# Approximate values from a learned model for real and hypothetical materials

tetragonal K$_2$ZnSiTe$_4$ [No. 121] by ML-r2SCAN+rVV10 shifted to the HSE06 gap => maximum theoretical PV efficiency for a 0.5-micrometer-thick absorber (direct absorption only) 9.3 %
rhombohedral BiSbSe$_3$ [No. 148] by ML-r2SCAN shifted to the HSE06 gap + SOC => maximum theoretical PV efficiency for a 0.5-micrometer-thick absorber (direct absorption only) 7.3 %
tetragonal MnSn$_4$Se$_5$ [No. 79] by ML-r2SCAN+rVV10 shifted to the HSE06 gap => maximum theoretical PV efficiency for a 0.5-micrometer-thick absorber (direct absorption only) 17.7 %
orthorhombic Cs$_2$SeBi$_2$ [No. 72] by ML-r2SCAN shifted to the HSE06 gap + SOC => maximum theoretical PV efficiency for a 0.5-micrometer-thick absorber (direct absorption only) 14.3 %
orthorhombic AgLuNiO$_3$ [No. 63] by ML-r2SCAN+U shifted to the HSE06 gap => maximum theoretical PV efficiency for a 0.5-micrometer-thick absorber (direct absorption only) 1.7 %
CsBi2Cl7 [P-1] by ML-r2SCAN shifted to the HSE06 gap + SOC => maximum theoretical PV efficiency for a 0.5-micrometer-thick absorber (direct absorption only) 1.5 %
ordered K₀.₅Rb₁.₅MgPb [#160] by ML-r2SCAN shifted to the HSE06 gap => maximum theoretical PV efficiency for a 0.5-micrometer-thick absorber (direct absorption only) 2.1 %
orthorhombic LiScHfS$_4$ [No. 74] by ML-r2SCAN shifted to the HSE06 gap => maximum theoretical PV efficiency for a 0.5-micrometer-thick absorber (direct absorption only) 12.5 %
orthorhombic KLa$_3$NbCuMoO$_{11}$ [No. 25] by ML-r2SCAN shifted to the HSE06 gap => maximum theoretical PV efficiency for a 0.5-micrometer-thick absorber (direct absorption only) 11.1 %
monoclinic sodium zirconium oxide [No. 14] by ML-r2SCAN+rVV10 shifted to the HSE06 gap => maximum theoretical PV efficiency for a 0.5-micrometer-thick absorber (direct absorption only) 0.0 %
monoclinic FrY(CO$_3$)$_2$ [No. 15] by ML-r2SCAN shifted to the HSE06 gap => maximum theoretical PV efficiency for a 0.5-micrometer-thick absorber (direct absorption only) 0.0 %
Rb2Ge2Se5 [P-43m] by ML-r2SCAN+rVV10 shifted to the HSE06 gap => maximum theoretical PV efficiency for a 0.5-micrometer-thick absorber (direct absorption only) 6.2 %
molybdenum palladium platinum oxide Mo₂PdPtO₁₀ [No. 8] by ML-r2SCAN+rVV10 shifted to the HSE06 gap => maximum theoretical PV efficiency for a 0.5-micrometer-thick absorber (direct absorption only) 15.2 %
monoclinic Rb$_2$Li$_2$ThTe$_4$ [No. 12] by ML-r2SCAN shifted to the HSE06 gap => maximum theoretical PV efficiency for a 0.5-micrometer-thick absorber (direct absorption only) 11.6 %
monoclinic KCuGeS$_3$ [No. 15] by ML-r2SCAN shifted to the HSE06 gap => maximum theoretical PV efficiency for a 0.5-micrometer-thick absorber (direct absorption only) 13.9 %
triclinic C$_{11}$H$_{11}$I$_2$NO$_5$ [No. 2] by ML-r2SCAN+rVV10 shifted to the HSE06 gap => maximum theoretical PV efficiency for a 0.5-micrometer-thick absorber (direct absorption only) 3.6 %
BaCa2V2IrO10 [Immm] by ML-r2SCAN shifted to the HSE06 gap => maximum theoretical PV efficiency for a 0.5-micrometer-thick absorber (direct absorption only) 22.6 %
DyPtSb [C2] by ML-r2SCAN shifted to the HSE06 gap => maximum theoretical PV efficiency for a 0.5-micrometer-thick absorber (direct absorption only) 19.3 %
tetragonal Fr$_2$MnF$_4$ [No. 102] by ML-r2SCAN+U shifted to the HSE06 gap => maximum theoretical PV efficiency for a 0.5-micrometer-thick absorber (direct absorption only) 0.0 %
Rb7La3Sc3AsS18 [Pca21] by ML-r2SCAN+rVV10 shifted to the HSE06 gap => maximum theoretical PV efficiency for a 0.5-micrometer-thick absorber (direct absorption only) 9.4 %
orthorhombic RaLaScO$_4$ [No. 36] by ML-r2SCAN shifted to the HSE06 gap => maximum theoretical PV efficiency for a 0.5-micrometer-thick absorber (direct absorption only) 0.0 %
Ba2Sr2O(O2)3 [Pmma] by ML-r2SCAN+rVV10 shifted to the HSE06 gap => maximum theoretical PV efficiency for a 0.5-micrometer-thick absorber (direct absorption only) 0.0 %
orthorhombic Cd(HF$_2$)$_2$ [No. 70] by ML-r2SCAN+U shifted to the HSE06 gap => maximum theoretical PV efficiency for a 0.5-micrometer-thick absorber (direct absorption only) 0.0 %
Na3KMn2O6 [C2/m] by ML-r2SCAN+U shifted to the HSE06 gap => maximum theoretical PV efficiency for a 0.5-micrometer-thick absorber (direct absorption only) 0.9 %